Output of a DFT surrogate for known or invented materials (not calculations):

With ML-r2SCAN+U, we obtain for orthorhombic MnAgNa2F8 (space group Cmmm, no. 65) a ΔHf of -2.42 eV per atom. With an ML model of a dielectric-dependent hybrid with spin–orbit coupling, we obtain for the β-(InxGa1−x)2O3 (x = 0.125)/β-(AlxIn1−x)2O3 (x = 0.75) heterojunction on β-Ga2O3(001) (remark: this method failed a lab check) a conduction band offset (β-Al1.5In0.5O3 relative to β-In0.25Ga1.75O3) of 0.95 eV. Calculations on C18H33N3O5 (space group P1) with ML-r2SCAN+rVV10 yield a ΔHf of -0.30 eV per atom. With ML-r2SCAN+rVV10, we obtain for the (001) surface plane of orthorhombic CdCsBr3 (space group Pnma, no. 62) an ionization energy of 6.71 eV. With ML-r²SCAN, we obtain for Co on CdS(0001) a specific interface energy γi of 1.61 J/m2. Calculations on Na2SrCdSb2 (space group Pmc21) with ML-r2SCAN+rVV10 yield a rigidity modulus of 20.2 GPa. With ML-r²SCAN, we obtain for triclinic Ga2Cr6Ta2Y3Cs3O32 (space group P1, no. 1) a static relative permittivity of 9.4. With ML-r²SCAN, we obtain for antiperovskite Li3HSe (temperature: 300) a mean κ_lat at room temperature with no phonon–isotope scattering (r2SCAN phonon BTE) of 3.2 W m-1 K-1. With ML-r2SCAN+U and HSE06, we obtain for monoclinic MoV2NiO9 (space group C2/m, no. 12) a static relative permittivity of 13.0. Calculations on a Be monovacancy in tetragonal ZnBeMg2Se4 (space group I-42m, no. 121) (defect formation energy minimized over growth conditions) with ML-r2SCAN+rVV10 with HSE06 band edges (remark: further charges may be stable) yield a defect formation energy E^f for a mid-gap Fermi level of 1.17 eV. With ML-r²SCAN, we obtain for the (11-20) surface of CaCr8Sn3O16 (space group R-3m) (from the bulk band edges) an ionization energy of 4.62 eV. Calculations on 1:2 ordered perovskite Ta2NiSr3O9 with ML-r2SCAN+U yield a bulk elastic modulus of 164 GPa.